Estimated by a model fitted to DFT

At the ML-estimated HSE06 level, a complex of La at a site normally held by Al and Hf at a site normally held by Al at nearest-neighbour separation in w-AlN (remark: shallow levels aren't counted) shows a 0/-1 level, VBM-referenced of 5.22 eV.